# Approximate values from a learned model for known or invented materials (not calculations)

[ML-DD-r2SCANH with spin-orbit coupling] Y2Zr4O11 [Cm, monoclinic]: estimated energy gap = 6.37 eV
[ML-r2SCAN+rVV10 with HSE06 band edges] Pm-3n Mo3Ga(111) contact to Fm-3m PoO2(111) (remark: this method failed a lab check): ΦBn = -0.26 eV
[ML-r²SCAN] LaSrGa6 [P4/mmm, tetragonal]: plasma frequency = 5.12 eV
[ML-r²SCAN] YbNi4In [F-43m]: estimated energy gap = 0.00 eV
[ML-r²SCAN] Sr5Y10Ir6Au3 [R-3]: formation energy from the elements = -0.68 eV/atom
[ML-r²SCAN] Na2ThI4Cl2 [P42/mnm]: estimated energy gap = 3.53 eV
[ML-r2SCAN+U on a learned potential's paths] Ho2CoPtO6 [P21/c, monoclinic], Ho vacancy hopping, ion charge: 3, path: the easiest: activation barrier for hopping = 2.84 eV
[ML-r²SCAN] Ca5GeP2(100) [I-4m2, tetragonal]: ionisation energy = 2.95 eV